MoY in contact with Al2O3 by ML-r²SCAN (remark: a learned potential made the glass) -> unrelaxed work of separation 3.23 J m-2